Estimates, from a fitted model

Columns: ML-estimated formation enthalpy per atom [eV/at.]; ML-estimated melting temperature T_m [K]; ML-estimated bulk modulus [GPa]; ML-estimated atomic volume Ω [Å³]; ML-estimated thermal conductivity λ [W/(m K)]
KSiBrO5: -1.44, 816, 34.5, 15.03, 1.7
CdGe2: 0.08, 633, 60, 21.8, 21
copper(II) iodide (CuI2): -0.23, 649, 17.6, 32.1, 1.5
LaSm3Zn13: -0.39, 1274, 74, 19.16, 15
orthorhombic YbGe (Cmcm): -0.81, 1542, 69, 22.6, 13
NaI2: -0.93, 555, 11.2, 39.1, 0.67
ZrAl1.54Cu0.46 (P63/mmc): -0.58, 1769, 123, 17.13, 20
Al3CrN4.6O0.48: -1.32, 2045, 185, 10.48, 13
ZnNaBr6: -0.89, 424, 10.5, 32.6, 0.59
TiSi1.4C0.6: -0.62, 1893, 163, 12.83, 37
CaAsSe3: -0.93, 967, 35.8, 25.7, 1.0
Ru2Na3KO6: -1.56, 1158, 71, 12.68, 2.9
hexagonal YbLiH4 (P-6): -0.53, 858, 37.6, 9.75, 4.0
NbN0.9752P0.0848: -1.13, 2548, 289, 10.84, 33
triclinic Ta3Dy11O24 (P1): -3.74, 2529, 153, 13.38, 1.3
Pt2TiNa4S6: -1.08, 1069, 40.6, 20.4, 1.0
SnBaSO5: -2.18, 1350, 46.3, 15.73, 2.1
AgAlSi2O6: -2.78, 1429, 126, 11.01, 2.8
VZn2: -0.10, 1353, 124, 14.17, 16
SNi3: -0.30, 1232, 152, 11.89, 12
Co2Cr9Ca2N8: -0.66, 1837, 186, 10.56, 6.4
AlNdSe3: -1.65, 1391, 63, 24.3, 0.9
molybdenum tetrachloride (MoCl4): -1.02, 557, 17.3, 23.9, 3.1
Cr2AlH4NO8: -1.71, 1098, 80, 8.98, 2.9